Estimates for ideal, clean interfaces

[ML-estimated r2SCAN+rVV10] P6/mmm TiB2(10-11) on F-43m GaAs(110) (remark: this method failed a lab check: work of separation): ideal work of separation = 1.57 J m-2
[ML-estimated r2SCAN+rVV10] ZrO2-ended BaZrO₃(001)/Zr(0001) interface (remark: this method failed a lab check: a work of adhesion's change between two substrates): ideal work of separation = 1.9 J m-2